Learned estimates of DFT results for materials that may not exist (not first-principles results).

CCsFO3Pb2Te in R3m, rhombohedral was studied in ML-HSEsol, where its estimated band gap equals 2.4 eV. Within ML-HSE, Co4Cs4S3Se9Y4 in Cm, monoclinic is found to have an estimated band gap of 2.1 eV. Ag2TeV3S6 in Pm was studied in ML-HSE, where its estimated band gap equals 0.2 eV. Within ML-HSE, C6H6N9Na3O3 in P-62c, hexagonal is found to have an estimated band gap of 5.4 eV. Within ML-HSE, In10Ir2O19 in Cmc21, orthorhombic is found to have an estimated band gap of 1.2 eV. F2La2SeTe in P-1, triclinic was studied in ML-GW (G0W0 from r2SCAN), where its estimated band gap equals 2.8 eV. Rb2LaBiTe4 in P2/m was studied in ML-HSE, where its estimated band gap equals 2.1 eV. Within ML-HSE, Er8Mn7O24 in P-1, triclinic (remark: 4f levels left out) is found to have an estimated band gap of 1.0 eV. Within ML-HSE, Ga8Cu2Si3Sb4Pd7 in C2/m is found to have an estimated band gap of 0.0 eV. HfMo2O6 in P21 was studied in ML-HSE, where its estimated band gap equals 1.1 eV. Pb2Se6SnSr3 in P4/nmm, tetragonal was studied in ML-HSE, where its estimated band gap equals 0.7 eV. Within ML-PBE0, SrVO3F in Pm is found to have an estimated band gap of 4.8 eV.